# Predictions of a model fitted to DFT (not first-principles results)

When IrSn2 on GaN(10-10) is calculated with ML-r2SCAN with HSE06 band edges (remark: this method failed a lab check), the electron barrier is 1.3 eV.
We ran ML-r2SCAN with HSE06 band edges on Mg2La on ZnO(000-1) (remark: this method failed a lab check) and found that its electron barrier is -0.2 eV.